Estimated by a model fitted to DFT

We ran ML-HSE06 on a single Mg atom replacing Hf next to one Cu atom in place of a host Hf atom in polar orthorhombic HfO2 and found that its pair binding energy (Cu_Hf(-3) + Mg_Hf(-2) → Cu_Hf–Mg_Hf(-5)) is -0.66 eV.
When the +1 state of the Mn interstitial in SiC in P63mc (4H) is calculated with ML-predicted r2SCAN, the kinetic barrier to long-range diffusion is 3.34 eV.
When the 1NN complex of an extra Mn atom between lattice sites with the Te_Si substitutional defect in diamond cubic Si in Fd-3m is calculated with surrogate HSE06, the binding energy of the 0 complex is 0.8 eV.
When the Sc_Al-C_i pair in wurtzite AlN is calculated with surrogate HSE06, the binding energy for Sc_Al(0) + C_i(-1) → Sc_Al–C_i(-1) is 0.78 eV.
When a complex of the Cl-on-O substitution and one As atom in place of a host O atom at nearest-neighbour separation in α-Al2O3 is calculated with surrogate HSE06, the binding energy of the pair in charge state -2 is 0.62 eV.
We ran ML-predicted HSE06 on a pair made of yttrium incorporated on the germanium sublattice and interstitial vanadium in rutile GeO2 in No. 136 and found that its Eb (Y_Ge[-] + vanadium_i[+] -> (Y_Ge–vanadium_i)[0], positive means attraction) is 0.83 eV.
When Li occupying one Ga site directly beside a single In atom replacing Ga in β-Ga2O3 in C2/m is calculated with ML-HSE06, the Fermi-level-dependent binding energy at the host's own trapped hole's level is 0.09 eV.
We ran ML-HSE06 on the V_P-Ga_i complex in zinc-blende GaP and found that its pair binding energy for a Fermi level at the conduction band's bottom is 2.96 eV.
When a complex of Be at a Hf site and S replacing an O atom in hafnon (HfSiO4) is calculated with ML-HSE06, the binding energy (attraction positive) for Be_Hf(0) + S_O(+2) → Be_Hf–S_O(+2) is 5.04 eV.
We ran ML-HSE06 on the C_Si-P_N complex in beta-Si3N4 (remark: shallow levels aren't counted) and found that its +3/+2 charge-state transition energy above the VBM is 0.19 eV.
When a nearest-neighbor pair of a Li atom at an interstitial site and Cl replacing an O atom in monoclinic ZrO2 in P21/c is calculated with ML-HSE06 (remark: shallow levels aren't counted), the E(0/-1) − E_VBM is 5.12 eV.
When the nearest-neighbour configuration of Ca on the Hf sublattice and a single Sc atom replacing Hf in Hf0.5Zr0.5O2 in hafnia's polar orthorhombic form, with Hf and Zr in alternate (001) planes is calculated with ML-estimated HSE06, the energy released by the reaction Ca_Hf(-2) + Sc_Hf(-1) → Ca_Hf–Sc_Hf(-3) is -0.28 eV.